Estimated by a model fitted to DFT

crystal & symmetry & system & theory & result \\
\hline
Si3N4 & - & interstitially diffusing S carrying total charge +2, β-phase & surrogate HSE06 & activation energy for migration 0.64 eV \\
C (carbon) & Fd-3m, No. 227 & interstitial vanadium diffusion, diamond-cubic, singly negative & ML-estimated r²SCAN & migration barrier 3.01 eV \\
MgO & Fm-3m & vacancy-assisted Sr on Mg sites (with V_Mg) in the -2 charge state, rock-salt & surrogate r2SCAN & activation energy for migration 2.49 eV \\
bixbyite Y2O3 & - & Ni_i [+1] & surrogate r2SCAN & migration enthalpy 0.87 eV \\
SnO2 & P42/mnm & S in interstitial configuration carrying total charge -2, rutile & ML-r2SCAN & kinetic barrier to long-range diffusion 0.6 eV \\
TaN & - & Ta-site Na with an adjacent Ta vacancy, WC-type & ML-predicted r2SCAN & migration barrier 3.95 eV \\
ZrO2 & - & Fe(i) with charge +2, tetragonal & ML-estimated r2SCAN & diffusion barrier 2.27 eV \\
fcc Ir & - & Re_Ir bound to a nearest-neighbour Ir vacancy & ML-predicted r2SCAN & energy barrier for diffusion (excluding formation) 2.65 eV \\
zinc-blende ZnS & - & +1 state of the As_S-V_S pair & surrogate r2SCAN & migration energy 1.87 eV \\
InP & F-43m & Ga migration by the interstitial mechanism, zinc-blende, charge -1 & ML-r2SCAN & migration energy 1.03 eV \\
In2O3 & Ia-3 & As hopping via vacancies, bixbyite, on O's site, paired with a vacancy of O, charge -1 & ML-r2SCAN & rate-limiting migration barrier 2.87 eV \\
Al2O3 & R-3c & substitutional P on the O sublattice diffusing with a O vacancy [+3], corundum & ML-estimated HSE06 & migration barrier 2.37 eV \\
Si2N2O & Cmc21 & As in interstitial configuration with charge 0, orthorhombic & ML-estimated r2SCAN & hopping barrier for long-range diffusion 0.82 eV \\
ZnO & - & mobile interstitial In in the +3 charge state, wurtzite & ML-estimated r2SCAN & diffusion barrier 1.12 eV \\
SiC & P63mc & vacancy-mediated I_C (V_C partner) carrying total charge -1, 4H & estimated r2SCAN & migration barrier 4.28 eV \\
bixbyite Sc2O3 & - & I_int in the +3 charge state & ML-r2SCAN & hopping barrier for long-range diffusion 1.83 eV \\